ML estimates for real and hypothetical materials (not calculations)

We ran ML-r2SCAN+rVV10 shifted to the HSE06 gap on C8H4O8Sr2 (P-1) and found that its long-wavelength Δn is 0.23.
We ran ML-r2SCAN+rVV10 shifted to the HSE06 gap on C6H5IN2O2 (No. 33) and found that its long-wavelength Δn is 0.4.
We ran ML-r2SCAN shifted to the HSE06 gap + SOC on K2AcBiSe4 (No. 10) and found that its long-wavelength Δn is 0.26.
When La2In6Te3O9 (No. 61) is calculated with ML-r2SCAN shifted to the HSE06 gap, the long-wavelength Δn is 0.10.
We ran ML-r2SCAN shifted to the HSE06 gap on Al2O2(TeO3) (No. 2) and found that its long-wavelength Δn is 0.11.
When Rb3TlPu2Te6 (No. 12) is calculated with ML-r2SCAN+rVV10 shifted to the HSE06 gap, the long-wavelength Δn is 0.8.
When LiCr2PaO8 (No. 119) is calculated with ML-r2SCAN shifted to the HSE06 gap, the long-wavelength Δn is 0.10.
When CsLuSnSe3 (P21/m) is calculated with ML-r2SCAN+rVV10 shifted to the HSE06 gap, the long-wavelength Δn is 0.4.
We ran ML-r2SCAN+rVV10 shifted to the HSE06 gap on Rb2PbUS4 (No. 10) and found that its long-wavelength Δn is 0.21.
When Sr6Li2SiAsP5 (No. 9) is calculated with ML-r2SCAN+rVV10 shifted to the HSE06 gap, the long-wavelength Δn is 0.04.
When C7H9LiF4O4Se2 (No. 2) is calculated with ML-r2SCAN+rVV10 shifted to the HSE06 gap, the long-wavelength Δn is 0.22.
When LiGd6O4(BO3)3F2 (No. 15) is calculated with ML-r2SCAN shifted to the HSE06 gap, the long-wavelength Δn is 0.025.